{"formula": "Fm-3m K2S(111) on I-42d CuInSe2(110)", "xc": "ML-r2SCAN+rVV10 with HSE06 band edges", "Ev(K2S) - Ev(CuInSe2) [eV]": -0.40}
{"formula": "cubic CuNa2Ge(331) slab", "sg": "F-43m", "xc": "ML-r2SCAN+rVV10", "surface energy [J/m2]": 0.47}
{"formula": "bcc Nb(110)/rhombohedral BaSnF6(10-10) stack", "xc": "ML-r2SCAN+rVV10 with HSE06 band edges", "remark": "this method failed a lab check", "ΦBn [eV]": 0.88}
{"formula": "Sb(0001) on TiB(101) (FeB structure)", "xc": "ML-r2SCAN+rVV10", "remark": "this method failed a lab check", "W_sep [J/m2]": 1.59}
{"formula": "tetragonal MgCu3Ba2Ge4", "sg": "P-4m2", "xc": "ML-r²SCAN", "unscreened plasma frequency [eV]": 4.40}
{"formula": "monolayer WSSe (S side down) on Cu3Au(111)", "xc": "ML-r2SCAN+rVV10", "ideal work of separation (unrelaxed) [J/m2]": 0.72}
{"formula": "monoclinic CaO2", "sg": "C2/c", "case": "Br-for-O substitution", "xc": "ML-HSE", "remark": "further charges may be stable", "(-1/0) acceptor level above the valence band [eV]": 2.30}
{"formula": "trigonal Zr6Mo9BaRb2N18(0001) slab", "sg": "P-31m", "xc": "ML-r²SCAN", "work function Φ [eV]": 1.94}
{"formula": "hexagonal Ni2TaLaSi2", "sg": "P-6m2", "xc": "ML-r²SCAN", "modulus of elasticity in shear [GPa]": 73}
{"formula": "hexagonal GaTmZn4O7", "sg": "P63/mmc", "case": "interstitial Zn diffusion, ion charge: 2, path: the easiest", "xc": "ML-r2SCAN on a learned potential's paths", "diffusion barrier [eV]": 0.75}
{"formula": "Al(111) on Sb2O3(100) (valentinite structure)", "xc": "ML-r2SCAN+rVV10 with HSE06 band edges", "ΦBn [eV]": 0.93}
{"formula": "trigonal NiMn2(0001) slab", "sg": "P-3m1", "xc": "ML-r2SCAN+rVV10", "surface energy [J/m2]": 2.11}